CaTi<sub>2</sub>O<sub>5</sub> (Pbam), (011)-oriented surface, from the bulk band edges
functional: ML-hybrid DFT (HSE06)
valence band maximum below the vacuum level: 7.47 eV

MgSi<sub>2</sub>Se<sub>5</sub> (C2/c), (100)-oriented surface, from the bulk band edges
functional: ML-r2SCAN+rVV10
valence band maximum below the vacuum level: 5.99 eV

Ba<sub>3</sub>Al<sub>3</sub>AsO<sub>10</sub> (P1), (110)-oriented surface, from the bulk band edges
functional: ML-hybrid DFT (HSE06)
valence band maximum below the vacuum level: 6.11 eV

SmBi<sub>2</sub>O<sub>4</sub>Br (P4/mmm), (001)-oriented surface, from the bulk band edges
functional: ML-DFT (r2SCAN)
remark: 4f levels left out
valence band maximum below the vacuum level: 7.01 eV

CuGaO<sub>2</sub> (R-3m), (01-15)-oriented surface, from the bulk band edges
functional: ML-DFT (r2SCAN)
valence band maximum below the vacuum level: 4.81 eV

GeTb2Te4 (10-14) (R-3m), from the bulk band edges
functional: ML-hybrid DFT (HSE06)
remark: 4f levels left out
valence band maximum below the vacuum level: 5.12 eV

PtGa<sub>2</sub>GeS<sub>4</sub> (P1), (1-11)-oriented surface, from the bulk band edges
functional: ML-r2SCAN+rVV10
valence band maximum below the vacuum level: 5.80 eV

Ca<sub>3</sub>GaN<sub>3</sub> (P6<sub>3</sub>/m), (11-20)-oriented surface, from the bulk band edges
functional: ML-DFT (r2SCAN)
valence band maximum below the vacuum level: 3.00 eV